Surrogate-model predictions

According to ML-predicted HSE06, a P_B substitution beside substitutional Cu on the B sublattice in hexagonal BN has a binding energy of the complex formed via Cu_B(0) + P_B(+2) → Cu_B–P_B(+2) of 0.87 eV.
According to ML-HSE06, a single La atom replacing Hf next to P on the O sublattice in monoclinic HfO2 has a binding energy (positive if they attract) (between neutral defects) of 2.69 eV.
At the estimated HSE06 level, a Ga_In substitution paired with strontium replacing an indium atom in bixbyite In2O3 shows a E_B (neutral) of 0.5 eV.
According to ML-HSE06, substitutional Cl on the Si sublattice paired with Sn at a Si site in 3C-SiC [F-43m] has a binding energy (positive if they attract) (between neutral defects) of 0.18 eV.
At the estimated HSE06 level, the F interstitial directly beside Y on the Mo sublattice in bulk 2H-MoS2 shows a E_B (neutral) of 0.54 eV.
According to estimated HSE06, the Ga_Si-Se_O pair in α-quartz SiO2 [P3221] has a complex binding energy, Ga_Si(-1) + Se_O(+1) → Ga_Si–Se_O(0) of 2.12 eV.
According to surrogate HSE06, a complex of Ba at a Zr site and a Cu atom occupying a Zr site in monoclinic ZrO2 has a neutral-state association energy of 1.76 eV.
At the surrogate HSE06 level, the Li_Ge-Sr_Ge complex in alpha-quartz GeO2 shows a stabilization energy of the pair in Li_Ge(-1) + Sr_Ge(-1) → Li_Ge–Sr_Ge(-2) of 2.03 eV.